compound; method; remark; mass density [g/cc]
amorphous Al66Nb14Mo20; ML-r²SCAN; a learned potential made the glass; 5.3
amorphous Fe70P23Nb7; ML-r²SCAN; a learned potential made the glass; 7.2
amorphous Ni57Si22B21; ML-r²SCAN; a learned potential made the glass; 7.0
amorphous Te-S-Si (34 at.% S and 6 at.% Si, balance Te); ML-r²SCAN+rVV10; a learned potential made the glass; 4.6